Estimated by a model fitted to DFT

| crystal | method | remark | result |
|---|---|---|---|
| A15 Cr$_3$Si(100)/cubic YNiBi(100) interface | estimated r2SCAN+rVV10 | this method failed a lab check: work of separation | separation work 2.94 J m⁻² |
| I4/mmm WSi2(101) on P63mc GaN(10-10) | estimated r2SCAN+rVV10 | this method failed a lab check: work of separation | separation work 2.26 J m⁻² |
| Fm-3m InTe(111) on Pm-3m PdCu3(111) | estimated r2SCAN+rVV10 | - | separation work 1.77 J m⁻² |
| I4/mmm NbGa3(101) on Im-3m Cr(110) | estimated r2SCAN+rVV10 | - | separation work 3.56 J m⁻² |
| hexagonal Be(0001)/tetragonal SrWO$_4$(001) interface | estimated r2SCAN+rVV10 | this method failed a lab check: work of separation | separation work 0.5 J m⁻² |
| P63/mmc Cr2AlC(0001) on Fm-3m Co2FeAl(100) | estimated r2SCAN+rVV10 | - | separation work 5.16 J m⁻² |
| P-3m1 HfSe2(0001) on Fd-3m Si(111) | estimated r2SCAN+rVV10 | - | separation work 1.02 J m⁻² |
| tetragonal CoSn$_2$(110)/trigonal La$_2$O$_2$S(0001) interface | estimated r2SCAN+rVV10 | this method failed a lab check: work of separation | separation work 0.64 J m⁻² |
| Ti$_2$N(111)–Be(0001) interface | estimated r2SCAN+rVV10 | this method has passed no lab check, and failed one on pairs that react | ideal work of separation (W$_{sep}$) 2.92 J m⁻² |
| trigonal NiTe$_2$(0001)/monoclinic NbAs$_2$(001) interface | estimated r2SCAN+rVV10 | - | separation work 1.59 J m⁻² |
| hexagonal CdS(11$\bar{2}$0)/trigonal BeF$_2$(10$\bar{1}$1) interface | estimated r2SCAN+rVV10 | - | separation work 0.44 J m⁻² |
| BaO(110)–Ir(111) interface | estimated r2SCAN+rVV10 | this method failed a lab check: a work of adhesion's change between two substrates | ideal work of separation (W$_{sep}$) 1.21 J m⁻² |
| AlN(11$\bar{2}$0)–Al(001) interface | estimated r2SCAN+rVV10 | this method failed its lab check | ideal work of separation (W$_{sep}$) 1.98 J m⁻² |
| FeB-type ZrGe(010)/cubic LaRu$_2$(100) interface | estimated r2SCAN+rVV10 | - | separation work 3 J m⁻² |
| cubic TaC(100)/cubic ZrN(100) interface | estimated r2SCAN+rVV10 | - | separation work 3.79 J m⁻² |
| MgB$_2$(10$\bar{1}$1)–Zn(0001) interface | estimated r2SCAN+rVV10 | this method has passed no lab check, and failed one on pairs that react | ideal work of separation (W$_{sep}$) 1.66 J m⁻² |